Surrogate-model predictions

estimated r²SCAN+rVV10 predicts that HfSiO$_4$ (101) with a PrH$_2$ (111) overlayer (remark: this method failed a lab check: work of separation) has a W$_{sep}$ of 1.3 J m-2.

estimated r²SCAN+rVV10 predicts that LaCuO$_3$ (01$\bar{1}$2) with a ZrAl$_3$ (001) overlayer has a W$_{sep}$ of 6.6 J m-2.

estimated r²SCAN+rVV10 gives Mo$_2$GaC (10$\bar{1}$2) with a LaBi (100) overlayer a W$_{sep}$ of 1.9 J m-2.

estimated r²SCAN+rVV10 predicts that BeAl$_2$O$_4$ (101) with a Cs$_2$S (100) overlayer has a W$_{sep}$ of 1.1 J m-2.

estimated r²SCAN+rVV10 gives MgTe$_2$ (100) with a Ba$_3$SiO$_5$ (001) overlayer a W$_{sep}$ of 1 J m-2.

estimated r²SCAN+rVV10 gives P63/mmc Pt2B(10-10) on Pnma BaI2(001) (remark: this method failed a lab check: work of separation) a W$_{sep}$ of 0.6 J m-2.

estimated r²SCAN+rVV10 gives Ni$_3$S$_2$ (01$\bar{1}$2) with a PtSn$_2$ (111) overlayer a W$_{sep}$ of 2 J m-2.

estimated r²SCAN+rVV10 gives Pm-3m BaSnO3(110) on R-3m Sr2NBr(10-14) a W$_{sep}$ of 0.9 J m-2.